compound; symmetry; case; theory; remark; result
Ca2(SeO4)(OH)2; C2/c; -; ML-r2SCAN meta-GGA; -; CBM effective mass 0.6 m_e
Sr3SbN; P6_3/mmc; antimony-site oxygen (O_Sb); ML-r2SCAN+rVV10 with HSE06 band edges; further charges may be stable; (+1/0) donor level above the valence band 0.7 eV
MgGa2ZrO6; R3; -; ML-r2SCAN meta-GGA; -; hole effective mass mp* 4 m_e
Y7AlGa5Pt; P-4; -; ML-r2SCAN meta-GGA; -; E_form -0.7 eV/atom
NiSnF4; C2; -; ML-r2SCAN+U; -; bulk modulus B 36 GPa
V3CO3; P2_1/m; neutral oxygen vacancy (Vac_O), μ_O at the O-rich limit; ML-r2SCAN meta-GGA; -; formation energy E_f 4.8 eV
monolayer α-In2Se3 (tetrahedral In down) on NbSe2; -; -; ML-r2SCAN+rVV10 with HSE06 band edges; this method failed a lab check; n-type SBH 1.3 eV
VMnCo4Ge2; R-3m; -; ML-r2SCAN meta-GGA; -; plasma frequency ωp 2.6 eV
Ni5Cu; Pmmn; (301) facet; ML-r2SCAN meta-GGA; -; work function Φ 4.9 eV
amorphous Te0.42Al0.31As0.16Se0.11; -; -; ML-r2SCAN+rVV10; a learned potential made the glass; dens. 4.6 g cm⁻³
IrGeSe2; P-3m1; -; ML-r2SCAN meta-GGA; -; shear modulus μ 28 GPa
tetragonal hafnium oxide (100) with a cubic LaMg (110) overlayer; -; -; ML-r2SCAN+rVV10; this method failed a lab check; interfacial work of separation 1.8 J m-2
La2SiON2Cl2; I-4; -; ML-r2SCAN meta-GGA; -; hole effective mass mp* 3 m_e
Cr9Cd6Ni5O32; P-1; -; ML-r2SCAN+U; -; hole effective mass mp* 8 m_e
amorphous Si0.64Ge0.18P0.16Li0.02Ox; -; -; ML-r2SCAN with HSE06's shift; "a learned potential made the glass; this method failed a lab check"; estimated band gap energy by the Tauc method 6.1 eV
ZnBeSe2; Pna2_1; -; ML-r2SCAN+rVV10; -; bulk modulus B 74 GPa